Machine-learning estimates, not calculations

polar orthorhombic HfO2, Nb atom occupying a Hf site beside Mg on the Hf site by ML-predicted HSE06 (remark: shallow levels aren't counted) -> (-1/-2) level measured from the valence band maximum 4.21 eV
α-quartz SiO2, Ag in place of one Si atom next to a Na_i interstitial by ML-HSE06 (remark: shallow levels aren't counted) -> energy of the -1/-2 transition above the valence band top 3.94 eV